Surrogate-model predictions

wurtzite ZnO, complex of Sn on the Zn sublattice and interstitial Mn at nearest-neighbour separation by surrogate HSE06 (remark: shallow levels aren't counted) -> energy of the +3/+2 transition above the valence band top 1.03 eV
TaN (space group P-6m2), Se(N) diffusing via V(N), WC-type by ML-predicted r2SCAN -> migration energy 5.32 eV
wurtzite AlN, O_N-Mn_i complex by ML-estimated HSE06 (remark: shallow levels aren't counted) -> +2/+1 level relative to the VBM 2.38 eV
molybdenite (MoS2) (space group P63/mmc), extra C atom between lattice sites with Sc on the Mo sublattice as its nearest neighbour by estimated HSE06 (remark: shallow levels aren't counted) -> E(+1/0) − E_VBM 0.16 eV
zinc-blende ZnSe, substitutional C on the Zn site next to the V_Zn defect by surrogate HSE06 (remark: shallow levels aren't counted) -> +2/+1 level relative to the VBM 0.08 eV
LiTaO3, As_O bound to a nearest-neighbour O vacancy carrying total charge -1, rhombohedral by ML-estimated HSE06 -> kinetic barrier to long-range diffusion 4.03 eV
InGaZnO4 (space group P2/m), In_Zn-O_i pair, an ordered alloy by ML-predicted HSE06 -> pair binding energy at total charge +1 -0.19 eV
monoclinic HfO2, B_Hf-Cu_i complex by ML-HSE06 (remark: shallow levels aren't counted) -> +2/+1 charge-state transition energy above the VBM 0.88 eV
bixbyite In2O3, nearest-neighbour configuration of interstitial N and W on the In sublattice by ML-estimated HSE06 -> binding energy (positive if they attract) (W_In(+3) + N_i(+1) → W_In–N_i(+4)) -0.83 eV
α-quartz SiO2, As_O substitutional defect as a nearest neighbour of K at an interstitial site by estimated HSE06 -> binding energy of the pair in charge state 0 1.6 eV
wurtzite BeO, first-neighbour pair formed by substitutional Nb on the Be site and Lu occupying one Be site by estimated HSE06 (remark: shallow levels aren't counted) -> transition level above valence band (-3/-4) 9.57 eV
rutile TiO2, first-neighbour pair formed by an interstitial Li atom and Ag occupying one Ti site by ML-HSE06 -> binding energy, neutral complex from neutral partners 3.09 eV
4H-SiC, nearest-neighbour configuration of Se at a site normally held by Si and the C vacancy by ML-estimated HSE06 (remark: shallow levels aren't counted) -> transition level for +1/0 relative to the VBM 1.6 eV
wurtzite GaN, Be at a site normally held by Ga with the O interstitial as its nearest neighbour by surrogate HSE06 -> energy lowering upon pairing, Be_Ga(0) + O_i(+1) → Be_Ga–O_i(+1) 1.66 eV
Hf0.5Zr0.5O2 in hafnia's polar orthorhombic form, with Hf and Zr in alternate (001) planes, tantalum in place of one hafnium atom beside antimony in place of one zirconium atom by ML-estimated HSE06 -> pair binding energy at total charge +2 0.02 eV
zircon, ZrSiO4, complex of Be substituting for Zr and Ca at a Zr site by surrogate HSE06 (remark: shallow levels aren't counted) -> depth of the -2/-3 level below the CBM 4.42 eV
Si2N2O (space group Cmc21), migration of interstitial Ta, orthorhombic, charge 0 by ML-predicted HSE06 -> migration barrier 0.93 eV
h-BN (space group P63/mmc), Be_B-Cd_B pair by estimated HSE06 -> energy lowering upon pairing, Be_B(0) + Cd_B(0) → Be_B–Cd_B(0) 1.47 eV
Sc2O3 (space group Ia-3), Nb atom at an interstitial site [+5], bixbyite by ML-predicted r2SCAN -> migration enthalpy 2.28 eV
GeO2 (space group P42/mnm), La interstitial carrying total charge +3, rutile by estimated HSE06 -> rate-limiting migration barrier 2.05 eV
C (space group Fd-3m), B interstitial in charge state -2, diamond-cubic by ML-r2SCAN -> migration barrier 2.74 eV
In0.5Ga0.5As, with In and Ga in alternate (001) planes (the real alloy is mostly random), O at a site normally held by As directly beside Hf occupying one Ga site by estimated HSE06 (remark: shallow levels aren't counted) -> transition level above valence band (+2/0) 0.41 eV
β-Si3N4 (space group P63/m), Sn substituting for Si paired with one Ti atom in place of a host Si atom at nearest-neighbour distance by ML-HSE06 -> defect-pair binding energy for Sn_Si(0) + Ti_Si(0) → Sn_Si–Ti_Si(0) -0.02 eV
zinc-blende GaAs (space group F-43m), nearest-neighbour pair of N at a site normally held by As and an interstitial Cl atom by ML-estimated HSE06 -> binding energy for all-neutral constituents 0.72 eV